compound & symmetry & functional & predicted band gap [eV] \\
\hline
Mg$_3$Bi$_8$Te$_5$Se$_6$ & Amm2 & ML-rev-vdW-DF2 & 0.00 \\
Nb3V2N6 & P63/mcm & ML-r2SCAN & 0.00 \\
ScTi$_4$N$_4$ & I4/m & ML-r2SCAN & 0.00 \\
Mg$_5$TeSe$_3$S & R3m & ML-r2SCAN+rVV10 & 1.09 \\